Machine-learning estimates, not calculations

| compound | functional | remark | separation work [J/m²] |
|---|---|---|---|
| Ta(110) [Im$\bar{3}$m]/TlI(001) [Cmcm] junction | estimated r2SCAN+rVV10 | this method failed a lab check: work of separation | 1.27 |
| P-6m2 NbN(10-10) on P4/mbm Mo3B2(201) | estimated r2SCAN+rVV10 | - | 3.27 |
| Co$_{2}$Si(101) [Pnma]/TiSb$_{2}$(101) [I4/mcm] junction | estimated r2SCAN+rVV10 | - | 3.01 |
| Fm-3m Cu(100) on R-3m NaInS2(10-14) | estimated r2SCAN+rVV10 | this method failed a lab check: work of separation | 1.22 |
| I4/mmm Sr4P2O(101) on P-1 Fe3Al2Si3(001) | estimated r2SCAN+rVV10 | - | 1.66 |
| Cr(110) [Im$\bar{3}$m]/Ag$_{2}$SO$_{4}$(011) [Fddd] junction | estimated r2SCAN+rVV10 | this method failed a lab check: work of separation | 2 |
| Tm(10$\bar{1}$1) [P6$_{3}$/mmc]/Mo$_{3}$Ge(111) [Pm$\bar{3}$n] junction | estimated r2SCAN+rVV10 | - | 3.74 |
| Pnma Co2Si(100) on I4/mmm VNi3(001) | estimated r2SCAN+rVV10 | - | 6.04 |